Throughout this document, values are a machine-learned model's estimates of what the named functional would produce, not calculations or measurements. Some random noise has been added.

System: the nearest-neighbour configuration of the V_Ga defect and Cr occupying one Ga site in GaP; functional: ML-predicted HSE06; neutral-state binding energy: about 0.5 eV.
Property: neutral-pair binding energy; system: La2O3 containing Bi substituting for O and Fe at an interstitial site as nearest neighbours; ML-predicted HSE06 value: about 3.7 eV.
Result for LaAlO3 containing a single Cl atom replacing O and the Nb-on-Al substitution as nearest neighbours (remark: all defects neutral), ML-predicted HSE06 level, pair binding energy: -0.9 eV.
Question: For a defect pair in LaAlO3 (R-3c) with Cd at a site normally held by Al next to Mo on the La sublattice, what is the neutral-state binding energy in ML-predicted HSE06? Answer: 0.8 eV.
Evaluating the binding energy (separated minus paired, all defects neutral) for a pair of adjacent defects in HfZrO4 comprising a single Sb atom replacing O and a single Cr interstitial with ML-predicted HSE06 gives about 3.07 eV.
The entry for one vanadium atom in an interstitial position with a vacancy on the Se sublattice as its nearest neighbour in WSe2 (P63/mmc) (remark: all defects neutral) records the ML-predicted HSE06 pair binding energy as 2.6 eV.
ML-predicted HSE06 pair binding energy (energy of the isolated neutral defects minus that of the neutral pair) for AlAs (F-43m) containing S occupying one As site and Si occupying one Al site as nearest neighbours: about 0.2 eV.
Using ML-predicted HSE06, we find that the binding energy (cost of moving the two defects far apart, all species neutral) for the nearest-neighbour configuration of a single N atom replacing As and one Be atom in place of a host B atom in BAs (F-43m) is 1.84 eV.
We consider a single As atom replacing C with an extra Au atom between lattice sites as its nearest neighbour in 3C-SiC (remark: all defects neutral), for which the ML-predicted HSE06 defect-defect binding energy is 1.2 eV.
If you need the pair dissociation energy (energy needed to split the neutral pair into isolated neutral defects) for the Pd interstitial captured by a vacancy left by a missing As atom in GaAs (F-43m), ML-predicted HSE06 gives 3.2 eV.
Using ML-predicted HSE06, we find that the pair binding energy (neutral charge states, negative if unbound) for the N monovacancy in the first coordination shell of one Zn atom in place of a host Si atom in Si3N4 (P63/m) is 5.2 eV.
